Estimates, from a fitted model

For each compound: ML-estimated Debye temperature [K]; ML-estimated polycrystalline bulk modulus [GPa]; ML-estimated melting point T_m [K]
RbTb<sub>2</sub>Ag<sub>3</sub>S<sub>5</sub> 233, 55, 1345
Mg<sub>3</sub>Sb<sub>0.4826</sub>As<sub>0.0149</sub>Bi<sub>1.4925</sub>Te<sub>0.01</sub> 183, 40.9, 1100
Na<sub>4</sub>Ag<sub>60</sub> 221, 93, 1129
TaFe<sub>2</sub>B<sub>2</sub> 574, 270, 2244
Al<sub>2</sub>Fe (Fddd) 595, 136, 1504
SrAl<sub>2</sub>Cd<sub>2</sub> 268, 51, 1096
Sc<sub>6</sub>SiO<sub>5</sub> 630, 144, 2359
S4Sb9.51Ge2.49 202, 34.4, 784
Sr<sub>2</sub>NdIrO<sub>6</sub> 371, 145, 2048
Ti<sub>3</sub>Al<sub>0.7</sub>Ga<sub>0.3</sub> 468, 109, 1743
Pb<sub>0.6</sub>Sn<sub>0.4</sub>S<sub>0.6</sub>Te<sub>0.4</sub> 187, 42.3, 1005
CaBe<sub>13</sub> 1061, 100, 1710
YBrO 261, 42.9, 1657
Mo<sub>5</sub>P<sub>0.29</sub>B<sub>2.71</sub> 546, 298, 2504
H<sub>8</sub>WN<sub>2</sub>O<sub>4</sub> 297, 19.4, 514
SrGa<sub>0.62</sub>Al<sub>0.38</sub>Ge (P6/mmm) 277, 50.0, 1294
LiCoTiNbV 347, 111, 1258
Cu<sub>3</sub>Si 394, 145, 1219
TmAgRh<sub>4</sub> 294, 174, 1772
K<sub>2</sub>SbPd 162, 21.4, 949
TbRu4P2 368, 197, 1966
HfNbYb 172, 74, 1554
Ce<sub>2</sub>Sn<sub>15</sub>Ru<sub>3</sub> 223, 77, 1191
Co6Mo6N 462, 306, 1667